Machine-learning estimates, not calculations

formula	symmetry	system	method	remark	result
Al2O3	C2/m	Cl migration by the vacancy mechanism, θ-phase, on O's site, paired with a vacancy of O, charge -1	estimated DFT (r2SCAN)	-	migration barrier 4.71 eV
hafnium oxide (HfO₂)	Pca2₁	P-N pair (PHf–NO)	estimated hybrid DFT (HSE06)	shallow levels aren't counted	transition level above valence band (-4/-7) 5.88 eV